Machine-learning estimates for real and hypothetical materials (not first-principles results)

compound  method  remark  metal gate effective work function [eV]
CoPt gate on ZrO2, with 7 O/nm² at the interface  ML-r2SCAN meta-GGA  a learned potential made the glass; this method failed a lab check  5.75
Mg3Au on amorphous ZrO2 with 7 O/nm² between them  ML-r2SCAN meta-GGA  a learned potential made the glass; this method failed a lab check  3.63
Be3Ga gate on Al2O3, with 7 O/nm² at the interface  ML-r2SCAN meta-GGA  a learned potential made the glass; this method failed a lab check  3.79
MgNi on amorphous HfO2 with 7 O/nm² between them  ML-r2SCAN meta-GGA  a learned potential made the glass; this method failed a lab check  3.82